Predictions of a model fitted to DFT (not calculations).

Hg3Ge3Te3P2O23 (P312), Te vacancy, in the growth that favours it most
functional: ML-r2SCAN with HSE06 band edges
remark: further charges may be stable
ΔHf (EF = E_VBM + Eg/2): 7.86 eV

zirconium ditelluride/gallium telluride monolayer contact
functional: ML-r2SCAN+rVV10
energy per unit area to separate the interface into unrelaxed slabs: 0.24 J/m^2

NiTh6N4 (Cmcm)
functional: ML-r2SCAN
bulk resistivity at room temperature: 66 μΩ·cm

Al2Au2Ca (C2/c)
functional: ML-r2SCAN
estimated band gap: 0.00 eV

interface of Ga0.6875In0.3125Sb with In0.25Al0.75As0.375Sb0.625, pseudomorphic on InAs0.75Sb0.25(001)
functional: ML-HSE06 + spin-orbit coupling
remark: this method failed a lab check
conduction-band offset (In0.25Al0.75As0.375Sb0.625 minus In0.3125Ga0.6875Sb): 0.47 eV

glassy Ni-Sb-W (35 at.% Sb and 16 at.% W, balance Ni)
functional: ML-r2SCAN
remark: a learned potential made the glass
ΔEf: 0.09 eV atom⁻¹

ZrB2 on diamond(001)
functional: ML-r2SCAN with HSE06 band edges
remark: this method failed a lab check
n-type Schottky barrier: 4.14 eV

SiH3 (Cmcm)
functional: ML-r2SCAN+rVV10
estimated band gap: 4.40 eV